Estimates for ideal, clean interfaces

1. NbTe₄(111)/HfMo₂(111): ML-predicted r²SCAN+rVV10 work of separation 3.2 J/m²
2. Ni₃C(01-12)/PtSi(101): ML-predicted r²SCAN+rVV10 work of separation 3.7 J/m²
3. PtAl(110)/Ti(0001): ML-predicted r²SCAN+rVV10 work of separation 4.5 J/m²
4. Fe₄N(111)/c-BN(111)A: ML-predicted r²SCAN+rVV10 (remark: this method failed a lab check: work of separation) work of separation 5 J/m²
5. TiAl(001)/CoSi(110): ML-predicted r²SCAN+rVV10 work of separation 4.2 J/m²
6. BaAg₂(011)/RuB₂(100): ML-predicted r²SCAN+rVV10 work of separation 1.9 J/m²
7. NiB(111)/AgLaOS(102): ML-predicted r²SCAN+rVV10 (remark: this method failed a lab check: work of separation) work of separation 1.4 J/m²
8. ScAl₃(100)/LiCoO₂(10-14): ML-predicted r²SCAN+rVV10 (remark: this method failed a lab check: work of separation) work of separation 3 J/m²
9. SbI₃(0001)/SrMg₂Bi₂(0001): ML-predicted r²SCAN+rVV10 work of separation 0.3 J/m²
10. Al3Sc(111) on GeO2(101) (rutile structure): ML-predicted r²SCAN+rVV10 (remark: this method failed a lab check: a work of adhesion's change between two substrates) work of separation 3.1 J/m²
11. Fm-3m ZrB12(100) on Pm-3m LuMg(100): ML-predicted r²SCAN+rVV10 work of separation 4.3 J/m²
12. AlB2-type YSi₂(10-11)/RbI(100): ML-predicted r²SCAN+rVV10 (remark: this method failed a lab check: work of separation) work of separation 0.4 J/m²
13. TiTe₂(0001)/MoP(10-11): ML-predicted r²SCAN+rVV10 work of separation 1.2 J/m²
14. fcc Co(110)/OsSb₂(010): ML-predicted r²SCAN+rVV10 (remark: this method failed a lab check: work of separation) work of separation 2.2 J/m²
15. interface between Fe(110) and rutile-structured RuO₂(110): ML-predicted r²SCAN+rVV10 (remark: this method has passed no lab check, and failed one on pairs that react) work of separation 3.6 J/m²
16. Mo₅Si₃(110)/Rh₂P(110): ML-predicted r²SCAN+rVV10 work of separation 3.6 J/m²